Note: every value here is a machine-learned estimate of the named method's result; none was calculated or measured. Some random noise has been added.

For the C_i defect added to a cluster of two S substituted next to a vacancy in silicon, the ML-estimated HSE06 interstitial trapping energy (energy before capture minus energy after, neutral charge states throughout) is 2.07 eV.
According to ML-estimated HSE06, the pair binding energy (neutral charge states, negative if unbound) for a defect pair in BN (F-43m) with substitutional Se on the N site next to a single Pd interstitial equals 0.6 eV.
Entry for a pair of adjacent defects in BAs comprising the C_i defect and a vacant B site: ML-estimated HSE06 pair stabilization energy (energy saved by combining two neutral defects into a neutral complex) = 4.1 eV.
Modelling substitutional Al at the plane of contact between ZrGe2 and SiGe(110) (remark: an idealized interface) with ML-estimated r2SCAN, one finds that the segregation energy (dopant energy at the best interface site minus that inside the semiconductor) is -0.42 eV.
Question: For an overlayer of Ir(001) on ReO3(110) (rhenium trioxide structure) with H at an areal density of 9.3 nm^-2 at the buried interface (remark: this method has passed no lab check, and failed one on pairs that react), what is the impurity-modified work of separation in ML-estimated r2SCAN+rVV10? Answer: 0.5 J/m².
Q: What is the ML-estimated HSE06 defect-defect binding energy for F on the Ge sublattice directly beside a single Co interstitial in SiGe, ordered as zinc blende (the real alloy is random) (remark: all defects neutral)? A: 2.86 eV.
Question: For the complex formed when interstitial Cu joins a complex of one vacancy and three Ge on adjoining lattice sites in silicon, what is the incremental binding energy (separate cluster and interstitial minus the combined complex, all neutral) in ML-estimated HSE06? Answer: 3.64 eV.
